# Surrogate-model predictions

Compound  Symmetry  Theory  Shear modulus [GPa]
Ca3IrN3  Cmcm  ML-r2SCAN meta-GGA  55
Ca4InBi3Pt6  P6/mmm  ML-r2SCAN meta-GGA  29.4
monoclinic ZnDyCsO3  #14  ML-r²SCAN+rVV10  34.3
tetragonal CaKSb  #129  ML-r²SCAN+rVV10  10.6
monoclinic RhRbGe2O6  #15  ML-r2SCAN meta-GGA  50
tetragonal RhCoScSi2  #119  ML-r2SCAN meta-GGA  92
rhombohedral Sn3Ba2GeP4  #166  ML-r2SCAN meta-GGA  29.4
tetragonal Al4InRhSc  #123  ML-r2SCAN meta-GGA  65
Sn2Zr3N5  Immm  ML-DFT (PBEsol)  61
P2OIF  P21/m  ML-r2SCAN meta-GGA  4.81
monoclinic Ba8Mg32Si7SnRh16  #6  ML-r2SCAN meta-GGA  26.0
monoclinic Fe(C5H3N6)2·2H2O  #14  ML-r²SCAN+rVV10  9.9